{"formula": "Pt₃Sn(111) on top of AlF₃(112̄0) (rhombohedral trifluoride type)", "xc": "ML-r²SCAN+rVV10 with HSE06 band edges", "electron barrier [eV]": 1.9}
{"formula": "InCrSe3", "sg": "Pnma", "xc": "ML-r2SCAN", "hole mass [m_e]": 1.7}